Approximate values from a learned model for real and hypothetical materials (not simulated directly):

Compound & Space group & System & Theory & Remark & Result \\
\hline
WTe2Ru5 & Amm2 & neutral W vacancy, W-rich & ML-r²SCAN & - & energy of formation 1.81 eV \\
monoclinic CaSnSe$_{2}$F & P2$_{1}$/m, monoclinic & - & ML-r2SCAN+rVV10 & - & ħω_p 2.80 eV \\
monoclinic LaSb$_{7}$Te$_{12}$ & C2/m, monoclinic & O$_{Te}$ & ML-HSE & further charges may be stable & trap level E$_{t}$ − E$_{v}$ (0/−) 0.58 eV \\
orthorhombic La$_{3}$Pd & Pnma, orthorhombic & - & ML-r²SCAN & - & predicted E$_{gap}$ 0.00 eV \\
tetragonal Mg$_{2}$BaZnSe$_{4}$ & I$\bar{4}$2m, tetragonal & - & ML-r²SCAN & - & isotropic average of the lattice thermal conductivity tensor at room temperature without isotopic disorder (phonon Boltzmann equation, r2SCAN meta-GGA) 2.66 W m⁻¹ K⁻¹ \\
triclinic LiAgSn$_{3}$Br$_{8}$ & P1, triclinic & - & ML-DD-r2SCANH with spin-orbit coupling & - & predicted E$_{gap}$ 3.64 eV \\
tetragonal Sr$_{4}$La$_{6}$Bi$_{4}$N$_{3}$ & I4/mmm, tetragonal & - & ML-r2SCAN+rVV10 & - & predicted E$_{gap}$ 0.00 eV \\
hexagonal V$_{4}$InAlN$_{2}$(10$\bar{1}$1) & P$\bar{6}$m2, hexagonal & - & ML-r²SCAN & - & work function φ 4.01 eV \\
a-Mg$_{2}$P$_{2}$O$_{7}$/4H-SiC & - & - & ML-r2SCAN with hybrid band edges & a learned potential made the glass; this method failed a lab check & conduction band offset (CBO, Mg$_{2}$P$_{2}$O$_{7}$ relative to 4H-SiC) 3.11 eV \\
Cr6GaAl & Pm-3 & (210) surface & ML-r²SCAN & - & γ$_{surf}$ 1.92 J m-2 \\
trigonal W$_{2}$TeSe$_{3}$ & P3, trigonal & - & ML-r2SCAN and r2SCAN+rVV10 & - & static dielectric constant κ 12.9 \\
Mn2NiO2 & Cmmm & neutral Mn vacancy, Mn-rich & ML-r²SCAN & - & energy of formation 1.36 eV \\